Rough figures, taken from calculations and perturbed at random.

What does approximate r2SCAN+rVV10 with HSE06 band edges give for the hole barrier of a P4_2/mnm MoO2(100)/P4_2/mcm AgTaF6(102) Schottky contact (remark: this method failed a lab check: a barrier's change between two metals on one substrate)? about 2.58 eV.
For the hole barrier for an a-La0.8Ta0.2O1.7 gate dielectric on Si (remark: a learned potential made the glass; this method failed its lab check), the approximate r2SCAN with hybrid band edges value is 2.8 eV.
Within the approximate r2SCAN+rVV10 with HSE06 band edges approximation, the hole barrier for P63/mmc Ti(0001) on R-3c AlF3(01-12) (remark: this method failed a lab check: a barrier's change between two metals on one substrate) takes the value about 7.5 eV.
If approximate r2SCAN with HSE06 band edges is used for crystalline Ti3V on amorphous HfO2 with 2 O/nm² between them (remark: a learned potential made the glass; doubtful), the resulting hole barrier is 3.88 eV.
The approximate r2SCAN with HSE06 band edges functional places the hole barrier for Os on ZnS(110) (remark: this method failed a lab check: a barrier's change between two contacts on one III–V crystal; this method failed a lab check: a barrier's change between two nitrides or other such compounds on Si or Ge) at about 2.06 eV.
The approximate r2SCAN with hybrid band edges hole barrier for an a-Be0.9Ti0.1O1.1 gate dielectric on 4H-SiC (remark: a learned potential made the glass) is 2.4 eV.
Note on Pt7Cu/AlGaN2(0001) (remark: this method failed its lab check): hole barrier with approximate r2SCAN with HSE06 band edges is about 2.1 eV.
If you need the hole barrier for a P4/mbm Ta3B2(110)/P-3m1 SnS2(0001) Schottky contact (remark: this method failed a lab check: a barrier's change between two metals on one substrate), approximate r2SCAN+rVV10 with HSE06 band edges gives about 1.66 eV.
